# A fitted model's guesses for materials that may not exist (not calculations)

[ML-r2SCAN] Cs2Hf3O7 in C2: pressure derivative of the band gap = 57 meV/GPa
[ML-r2SCAN+rVV10] Ge10H11Br2NO2 in Pc: pressure derivative of the band gap = -82 meV/GPa
[ML-r2SCAN] SrLi2B3O3F7 in P-1: pressure derivative of the band gap = 142 meV/GPa
[ML-r2SCAN+U] CuMnF6 in Fm-3m: pressure derivative of the band gap = -27 meV/GPa